Estimated by a model fitted to DFT

{"compound": "Pm-3n V3Ge(100) on R-3 MgPSe3(0001)", "method": "ML-r2SCAN+rVV10", "remark": "this method failed a lab check: work of separation", "interfacial work of separation [J m⁻²]": 2.29}
{"compound": "I4/mcm Ba3SiO5(110) on P63/mmc LiNbO2(0001)", "method": "ML-r2SCAN+rVV10", "interfacial work of separation [J m⁻²]": 1.6}
{"compound": "Pm-3m PaIr3(100) on Fm-3m PrH2(111)", "method": "ML-r2SCAN+rVV10", "interfacial work of separation [J m⁻²]": 3.46}
{"compound": "Be(0001) on TiO2-ended BaTiO3(001) (cubic perovskite structure)", "method": "ML-r2SCAN+rVV10", "remark": "this method failed a lab check: a work of adhesion's change between two substrates", "interfacial work of separation [J m⁻²]": 1.31}
{"compound": "P63/mmc Os(10-10) on I4/mmm TaNi2(001)", "method": "ML-r2SCAN+rVV10", "interfacial work of separation [J m⁻²]": 5.42}
{"compound": "Cu₂HgSiSe₄(010) covered by nickel monosilicide (011)", "method": "ML-r2SCAN+rVV10", "remark": "this method failed a lab check: work of separation", "interfacial work of separation [J m⁻²]": 0.93}
{"compound": "Hf₃Te₂(001) covered by LiPd(0001)", "method": "ML-r2SCAN+rVV10", "interfacial work of separation [J m⁻²]": 1.27}
{"compound": "P63/mmc Hf(0001) on I4/mcm Hf2Si(001)", "method": "ML-r2SCAN+rVV10", "interfacial work of separation [J m⁻²]": 3.73}
{"compound": "NbAu₂(112̄0) covered by PrPt₂(100)", "method": "ML-r2SCAN+rVV10", "interfacial work of separation [J m⁻²]": 3.37}
{"compound": "Ag₅SbS₄(010) covered by NaInSe₂(101̄4)", "method": "ML-r2SCAN+rVV10", "interfacial work of separation [J m⁻²]": 0.49}
{"compound": "strontium cyanamide (011̄2) covered by lithium bromide (100)", "method": "ML-r2SCAN+rVV10", "interfacial work of separation [J m⁻²]": 0.58}
{"compound": "C2/m TaSb2(20-1) on P42/mnm TiO2(100)", "method": "ML-r2SCAN+rVV10", "remark": "this method failed a lab check: work of separation", "interfacial work of separation [J m⁻²]": 0.38}
{"compound": "CuRhO₂(101̄4) covered by Ba₂ZnBi₂(110)", "method": "ML-r2SCAN+rVV10", "interfacial work of separation [J m⁻²]": 1.85}
{"compound": "TiW(111) [bcc (111)] covered by β-Co(111)", "method": "ML-r2SCAN+rVV10", "interfacial work of separation [J m⁻²]": 4.06}
{"compound": "Ca(001) on TiSi(110) (FeB structure)", "method": "ML-r2SCAN+rVV10", "remark": "this method has passed no lab check, and failed one on pairs that react", "interfacial work of separation [J m⁻²]": 1.82}
{"compound": "tantalum nitride (112̄0) [P6̄m2] covered by Ru₄Si₃(010)", "method": "ML-r2SCAN+rVV10", "interfacial work of separation [J m⁻²]": 3.55}
{"compound": "Ba₃Nb₂O₈(011̄2) covered by Ba₃As₂O₈(011̄2)", "method": "ML-r2SCAN+rVV10", "interfacial work of separation [J m⁻²]": 1.76}
{"compound": "Ti₂AlC(0001) covered by zirconium monogermanide (001)", "method": "ML-r2SCAN+rVV10", "interfacial work of separation [J m⁻²]": 3.64}
{"compound": "R-3m Sb(0001) on Fd-3m ZnAl2O4(111)", "method": "ML-r2SCAN+rVV10", "remark": "this method failed a lab check: work of separation", "interfacial work of separation [J m⁻²]": 1.17}
{"compound": "Pm-3m ErMg(111) on Fm-3m Au(111)", "method": "ML-r2SCAN+rVV10", "interfacial work of separation [J m⁻²]": 3.27}
{"compound": "cadmium tin arsenide (110) covered by rubidium calcium fluoride (110)", "method": "ML-r2SCAN+rVV10", "interfacial work of separation [J m⁻²]": 0.75}
{"compound": "N-terminated ditantalum nitride (0001) with a ruthenium aluminide (110) overlayer", "method": "ML-r2SCAN+rVV10", "remark": "this method has passed no lab check, and failed one on pairs that react", "interfacial work of separation [J m⁻²]": 2.86}
{"compound": "calcium(100) covered by holmium monosulfide (100)", "method": "ML-r2SCAN+rVV10", "interfacial work of separation [J m⁻²]": 1.31}
{"compound": "P63/mmc Ti3Al(10-10) on P63/mmc SrAgP(0001)", "method": "ML-r2SCAN+rVV10", "remark": "this method failed a lab check: work of separation", "interfacial work of separation [J m⁻²]": 2.39}